Rough figures, taken from calculations and perturbed at random

Compound & Space group & System & Method & Remark & Result \\
\hline
β-Ga2O3 & - & nearest-neighbour configuration of one Zn atom in place of a host Ga atom and the H interstitial & approximate HSE06 & - & binding energy (positive if they attract) (Zn_Ga(0) + H_i(+1) → Zn_Ga–H_i(+1)) 0.06 eV \\
alpha-Al2O3 & R-3c & Cu_i interstitial beside N substituting for O & approximate HSE06 & - & stabilization energy of the pair in N_O(-1) + Cu_i(+1) → N_O–Cu_i(0) 1.29 eV \\
ZrO2 & P21/c & vacancy-mediated Y diffusion, monoclinic, on Zr's site, paired with a vacancy of Zr, charge -5 & approximate r2SCAN & The guest and the vacancy have formal charges of one sign, so they may repel, and be kept together only by the definition & diffusion barrier (along [0 0 1]) 2.11 eV \\
wurtzite AlN & - & S at a site normally held by N adjacent to substitutional Be on the Al site & approximate HSE06 & - & E(+1/0) − E_VBM 0.21 eV \\